Predictions of a model fitted to DFT (not first-principles results):

Tl2NiOsF6 [P-1] by ML-r2SCAN+U shifted to the HSE06 gap => direct absorption edge (α = 1 μm⁻¹) 2.84 eV
BiCuKRb [Amm2] by ML-r2SCAN shifted to the HSE06 gap + spin-orbit coupling => direct absorption edge (α = 1 μm⁻¹) 1.47 eV
Rb$_2$S$_4$Zn$_3$ [Ibam] by ML-r2SCAN shifted to the HSE06 gap => direct absorption edge (α = 1 μm⁻¹) 3.98 eV
AlTe$_7$TiY$_3$ [P6$_3$] by ML-r2SCAN shifted to the HSE06 gap => direct absorption edge (α = 1 μm⁻¹) 1.08 eV
Ca2AlO3Br [P4/nmm] by ML-r2SCAN+rVV10 shifted to the HSE06 gap => direct absorption edge (α = 1 μm⁻¹) 6.23 eV
TlBi2S3F [P21/m] by ML-r2SCAN shifted to the HSE06 gap + spin-orbit coupling => direct absorption edge (α = 1 μm⁻¹) 1.24 eV
C$_8$H$_{22}$Br$_4$O$_2$Pb [P2$_1$/c] by ML-r2SCAN+rVV10 shifted to the HSE06 gap => direct absorption edge (α = 1 μm⁻¹) 3.71 eV
AcCuLi$_2$O$_5$Rh [P$\bar{1}$] by ML-r2SCAN+rVV10 shifted to the HSE06 gap => direct absorption edge (α = 1 μm⁻¹) 2.42 eV
F$_5$OY$_2$ [P1] by ML-r2SCAN+U shifted to the HSE06 gap => direct absorption edge (α = 1 μm⁻¹) 5.86 eV
C$_{12}$H$_8$MnN$_4$S$_2$ [C2/c] by ML-r2SCAN+rVV10 shifted to the HSE06 gap => direct absorption edge (α = 1 μm⁻¹) 3.29 eV
FePaPO5 [C2221] by ML-r2SCAN+U shifted to the HSE06 gap => direct absorption edge (α = 1 μm⁻¹) 2.71 eV
BBiSe$_3$ [C2/m] by ML-r2SCAN+rVV10 shifted to the HSE06 gap => direct absorption edge (α = 1 μm⁻¹) 1.81 eV
BaSe$_3$ [Pc] by ML-r2SCAN+rVV10 shifted to the HSE06 gap => direct absorption edge (α = 1 μm⁻¹) 1.58 eV
Mg$_4$O$_9$Si$_2$ [C2/c] by ML-r2SCAN+U shifted to the HSE06 gap => direct absorption edge (α = 1 μm⁻¹) 6.38 eV
Cs2Be2AlFeH11 [Cc] by ML-r2SCAN shifted to the HSE06 gap => direct absorption edge (α = 1 μm⁻¹) 4.19 eV
Ac2NClO8 [Pmmn] by ML-r2SCAN shifted to the HSE06 gap => direct absorption edge (α = 1 μm⁻¹) 5.16 eV
B$_{14}$F$_{15}$N$_5$O$_4$ [P$\bar{1}$] by ML-r2SCAN+rVV10 shifted to the HSE06 gap => direct absorption edge (α = 1 μm⁻¹) 5.22 eV
CaK$_4$O$_{12}$U$_3$ [Im$\bar{3}$m] by ML-r2SCAN shifted to the HSE06 gap => direct absorption edge (α = 1 μm⁻¹) 4.25 eV
Ca3La4O9 [R3] by ML-r2SCAN shifted to the HSE06 gap => direct absorption edge (α = 1 μm⁻¹) 5.29 eV
C$_{12}$H$_{14}$Cl$_2$Br$_4$Ru$_2$Pb [P2$_1$/c] by ML-r2SCAN shifted to the HSE06 gap + spin-orbit coupling => direct absorption edge (α = 1 μm⁻¹) 2.72 eV
EuO$_8$RbS$_2$ [P$\bar{4}$n2] by ML-r2SCAN shifted to the HSE06 gap => direct absorption edge (α = 1 μm⁻¹) 2.71 eV
monoclinic CeLaTl$_{2}$S$_{4}$ [P2/m, No. 10] by ML-r2SCAN+rVV10 shifted to the HSE06 gap => direct absorption edge (α = 1 μm⁻¹) 3.11 eV
BaH$_{23}$Ra$_7$Re [P2$_1$/c] by ML-r2SCAN shifted to the HSE06 gap => direct absorption edge (α = 1 μm⁻¹) 3.52 eV
Cd$_6$O$_8$Sn [Fm$\bar{3}$m] by ML-r2SCAN shifted to the HSE06 gap => direct absorption edge (α = 1 μm⁻¹) 2.81 eV
Ca$_3$O$_5$Ti [C2/m] by ML-r2SCAN shifted to the HSE06 gap => direct absorption edge (α = 1 μm⁻¹) 4.82 eV
orthorhombic CaMgAlO<sub>4</sub>H [Pnma, No. 62] by ML-r2SCAN shifted to the HSE06 gap => direct absorption edge (α = 1 μm⁻¹) 6.62 eV
K2Na4Tb4Am2Pt3O18 [I-4] by ML-r2SCAN shifted to the HSE06 gap => direct absorption edge (α = 1 μm⁻¹) 2.70 eV
BaBrClF$_2$Pb [P422] by ML-r2SCAN+rVV10 shifted to the HSE06 gap => direct absorption edge (α = 1 μm⁻¹) 5.06 eV
SrAgScSe3 [Cmcm] by ML-r2SCAN+rVV10 shifted to the HSE06 gap => direct absorption edge (α = 1 μm⁻¹) 2.10 eV
HgNa$_2$S$_4$Zr [I$\bar{4}$] by ML-r2SCAN+rVV10 shifted to the HSE06 gap => direct absorption edge (α = 1 μm⁻¹) 3.37 eV
At$_2$Ba$_9$H$_{24}$Li$_2$Mn$_2$ [C2/m] by ML-r2SCAN shifted to the HSE06 gap => direct absorption edge (α = 1 μm⁻¹) 2.62 eV
K$_4$O$_8$P$_2$Pd [P$\bar{1}$] by ML-r2SCAN shifted to the HSE06 gap => direct absorption edge (α = 1 μm⁻¹) 4.62 eV